These calculated values have been blurred a little, so none is exact.

For the binding energy E_b (isolated defects minus complex) for neutral defects of aluminum-site magnesium adjacent to aluminum-site silicon in sapphire (Al2O3), approximate HSE06 yields 7.43 eV.
The short answer is that the approximate HSE06 binding energy E_b (isolated defects minus complex) for neutral defects for C on O's site next to Ti on In's site in bixbyite In2O3 (Ia-3) is about 0.85 eV.
In the case of C on O's site next to Zn on Ga's site in beta-Ga2O3 (C2/m), the binding energy E_b (isolated defects minus complex) for neutral defects from approximate HSE06 is 1.7 eV.
Modelling a carbon antisite on the silicon site adjacent to silicon-site gallium in 4H-SiC (P6_3mc) with approximate HSE06, one finds that the binding energy E_b (isolated defects minus complex) for neutral defects is 0.07 eV.
For oxygen-site nitrogen adjacent to copper-site sodium in cuprite (Cu2O), the binding energy E_b (isolated defects minus complex) for neutral defects expected from approximate HSE06 is about 0.11 eV.
For oxygen-site fluorine adjacent to yttrium-site hafnium in bixbyite Y2O3, the binding energy E_b (isolated defects minus complex) for neutral defects expected from approximate HSE06 is about 1.2 eV.
Q: What is the approximate HSE06 binding energy E_b (isolated defects minus complex) for neutral defects for oxygen-site nitrogen adjacent to oxygen-site nitrogen in cuprite (Cu2O)? A: about 0.07 eV.
Property: binding energy E_b (isolated defects minus complex) for neutral defects; system: S on O's site next to Zr on Si's site in α-quartz SiO2 (P3221); approximate HSE06 value: about -0.1 eV.
Turning to aluminum-site magnesium adjacent to a hydrogen interstitial in rhombohedral AlLaO3, the approximate HSE06 binding energy E_b (isolated defects minus complex) for neutral defects amounts to about 5.5 eV.
Evaluating the binding energy E_b (isolated defects minus complex) for neutral defects for silicon-site gallium adjacent to carbon-site oxygen in 4H-SiC with approximate HSE06 gives about 3.69 eV.
We report the approximate HSE06 binding energy E_b (isolated defects minus complex) for neutral defects for gallium-site boron adjacent to gallium-site magnesium in zincblende GaAs (F-43m) as 0.4 eV.
Using approximate HSE06, we find that the binding energy E_b (isolated defects minus complex) for neutral defects for silicon-site titanium adjacent to a silicon-site vacancy in beta-Si3N4 (remark: Ti_Si–v_Si(0) can rearrange into a lower defect; the host may rearrange around Ti_Si–v_Si(0); Ti_Si–v_Si can rearrange into a lower defect; v_Si can rearrange into a lower defect) is 0.9 eV.
This section concerns Fe on Ga's site next to Ge on Ga's site in β-Ga2O3 (C2/m), whose binding energy E_b (isolated defects minus complex) for neutral defects in approximate HSE06 is about 0.5 eV.
Modelling substitutional gold adjacent to substitutional selenium in diamond cubic Si (Fd-3m) with approximate HSE06, one finds that the binding energy E_b (isolated defects minus complex) for neutral defects is 2.0 eV.
